Estimates for ideal, clean interfaces

{"formula": "Pm-3m MgPd(100) on P213 CoSi(111)", "xc": "estimated r²SCAN+rVV10", "work of separation W_sep [J/m2]": 3.37}
{"formula": "R-3 NiTiO3(0001) on F-43m ZnTe(111)A", "xc": "estimated r²SCAN+rVV10", "work of separation W_sep [J/m2]": 1.1}
{"formula": "Immm Nb3B4(001) on C2/m CuAl(10-1)", "xc": "estimated r²SCAN+rVV10", "work of separation W_sep [J/m2]": 3.75}
{"formula": "I4/mmm WSi2(110) on Cmcm La3TaO7(110)", "xc": "estimated r²SCAN+rVV10", "remark": "this method failed a lab check: work of separation", "work of separation W_sep [J/m2]": 1.44}
{"formula": "Fm-3m Al(100) on Im-3m K(110)", "xc": "estimated r²SCAN+rVV10", "work of separation W_sep [J/m2]": 0.77}
{"formula": "Im-3m Cs(110) on Fm-3m SrF2(111)", "xc": "estimated r²SCAN+rVV10", "remark": "this method failed a lab check: work of separation", "work of separation W_sep [J/m2]": 0.22}
{"formula": "P6/mmm AlB2(10-11) on P6322 Ni3N(10-11)", "xc": "estimated r²SCAN+rVV10", "work of separation W_sep [J/m2]": 4.39}
{"formula": "P-3m1 PtTe2(0001) on Fd-3m NdMg2(111)", "xc": "estimated r²SCAN+rVV10", "work of separation W_sep [J/m2]": 1.85}